# Predictions of a model fitted to DFT for real and hypothetical materials (not calculations)

[ML-r2SCAN] ZnPd2Ir [I4/mmm, #139]: transport spin polarisation = 19 %
[ML-r2SCAN] Ga4CoIn5 [P4/mmm, #123]: transport spin polarisation = 23 %
[ML-r2SCAN] V2GeMoRu5W2 [C2/m, #12]: transport spin polarisation = 3 %
[ML-r2SCAN] IrFe2La6 [Immm, #71]: transport spin polarisation = 13 %